Surrogate-model predictions

4H-SiC, single Cl atom replacing C next to a single Ni atom replacing C by surrogate HSE06 -> binding energy with the Fermi level at the valence band's top -1.32 eV
sinoite (Si2N2O), Re on Si's site next to a vacancy of O by surrogate HSE06 -> complex binding energy, Re_Si(-2) + v_O(-1) → Re_Si–v_O(-3) 1.66 eV
bixbyite In2O3, substitutional Sc on the In sublattice beside Cu substituting for In by ML-estimated HSE06 -> fixed-charge binding energy (q = +2) 0.15 eV
tetragonal ZrO2, interstitial Sn in charge state +4 by estimated r2SCAN -> migration barrier 2.51 eV
CaF2 in Fm-3m, Au interstitial in the +1 charge state, fluorite-type by surrogate HSE06 -> energy barrier for diffusion (excluding formation) 1.28 eV
HfZrO4 in Pc, nearest-neighbor pair of Sr at a Zr site and Ag on the Hf site, an ordered alloy by ML-predicted HSE06 (remark: shallow levels aren't counted) -> transition level for +1/0 relative to the VBM 0.58 eV
rhombohedral LaAlO3, La on Al's site next to interstitial H by estimated HSE06 -> binding energy associated with La_Al(+2) + H_i(+1) → La_Al–H_i(+3) 0.12 eV
hexagonal BN, substitutional oxygen on the nitrogen sublattice beside aluminum replacing a boron atom by ML-HSE06 -> binding energy in the neutral charge state 2.38 eV
diamond-cubic Ge in Fd-3m, nearest-neighbor pair of an extra, interstitial sodium atom and an iron interstitial by ML-predicted HSE06 (remark: shallow levels aren't counted) -> ε(+2/+1) above the valence band maximum 0.2 eV
2H-MoS2 in P63/mmc, nearest-neighbor pair of a fluorine interstitial and barium on the molybdenum site by estimated HSE06 -> association energy for Ba_Mo(-2) + F_i(-1) → Ba_Mo–F_i(-3) -0.05 eV
rock-salt MgO, Cl on O's site next to Nb on Mg's site by ML-HSE06 -> binding energy in the neutral charge state 0.71 eV
C in Fd-3m, Ba at a C site paired with a C_i interstitial by ML-predicted HSE06 -> binding energy (positive if they attract) (Ba_C(0) + C_i(0) → Ba_C–C_i(0)) 4.5 eV
beta-Si3N4, Se on N's site next to interstitial H by estimated HSE06 (remark: shallow levels aren't counted) -> E_C − ε(0/-2) 0.42 eV
silicon, complex of a fluorine atom at an interstitial site and a silicon interstitial by estimated HSE06 -> energy released by the reaction F_i(-1) + Si_i(0) → F_i–Si_i(-1) 1.66 eV
θ-Al2O3 in C2/m, I_O-Lu_Al complex by ML-estimated HSE06 -> E_B (neutral) 0.59 eV
rutile GeO2, C_Ge–V_Ge complex in charge state -4 by surrogate HSE06 -> energy barrier for diffusion (excluding formation) 2.71 eV
β-Ga2O3, C on Ga's site next to interstitial Ga by surrogate HSE06 (remark: shallow levels aren't counted) -> transition level above valence band (+1/0) 3.85 eV
ferroelectric orthorhombic HfO2, P on Hf's site next to Si on Hf's site by ML-HSE06 -> binding energy of the neutral pair 0.74 eV
ZnTe in F-43m, nearest-neighbour configuration of substitutional Ge on the Zn site and an interstitial C atom by surrogate HSE06 -> energy released by the reaction Ge_Zn(+2) + C_i(0) → Ge_Zn–C_i(+2) 0.49 eV
cubic BAs, nearest-neighbour configuration of substitutional Mg on the B site and substitutional Zn on the B site by ML-HSE06 -> binding energy at E_F = the valence band's top 0.48 eV
quartz (SiO2) in P3221, H interstitial beside Sc replacing a Si atom by ML-predicted HSE06 -> binding energy of the complex formed via Sc_Si(-1) + H_i(-1) → Sc_Si–H_i(-2) -0.54 eV
crystalline InGaZnO4, with Ga and Zn ordered in rows, Cd on Ga's site next to interstitial K by ML-predicted HSE06 -> binding energy (positive if they attract) (Cd_Ga(-1) + K_i(+1) → Cd_Ga–K_i(0)) 0.53 eV